{"formula": "cubic AlMo4Te4Se4", "sg": "#216", "xc": "ML-r²SCAN", "hole effective mass mh* [m0]": 5}
{"formula": "amorphous zirconium tin titanium oxide (Zr0.44Sn0.34Ti0.22O2)", "xc": "ML-r²SCAN", "remark": "a learned potential made the glass", "DC dielectric constant": 20}